Machine-learning estimates for materials that may not exist (not simulated directly):

Nb2MgSrN4 in Cmcm / ML-r2SCAN meta-GGA / ωp: 2.55 eV
LuMgFe2Ge2 in P4mm / ML-r2SCAN meta-GGA / ωp: 2.56 eV
Au4Cu4Cr2Nb5Ti5 in P4/mmm / ML-r2SCAN meta-GGA / ωp: 3.33 eV
TiFeSi3Ir4Au2 in Cm / ML-r2SCAN meta-GGA / ωp: 2.73 eV
AlFe2Zr2 in Amm2 / ML-r2SCAN meta-GGA / ωp: 2.46 eV
In3PtZn4 in P4/mmm / ML-r2SCAN meta-GGA / ωp: 7.80 eV
NiCo8S8 in P-4m2 / ML-r²SCAN+rVV10 / ωp: 2.27 eV
SrMg4Cu4 in P42/nmc / ML-r2SCAN meta-GGA / ωp: 5.10 eV
NiMg3Y3LiSrGe5 in P-62m / ML-r2SCAN meta-GGA / ωp: 1.63 eV
AlGa5Ag6 in C2/m / ML-r2SCAN meta-GGA / ωp: 7.79 eV
TaTe5Mo2 in R3m / ML-r²SCAN+rVV10, from the Fermi surface / ⟨ωp⟩: 1.40 eV
Ga2MnMg in P4/mmm / ML-r2SCAN meta-GGA / ωp: 5.56 eV
AlZrPd2 in P63/mmc / ML-r2SCAN meta-GGA / ωp: 4.47 eV
Hf5CoZr2 in Amm2 / ML-r2SCAN meta-GGA / ωp: 2.53 eV
Cu4ScBa7Si42 in Ama2 / ML-r2SCAN meta-GGA / ωp: 2.45 eV
NbCaB in P4/nmm / ML-r2SCAN meta-GGA / ωp: 3.18 eV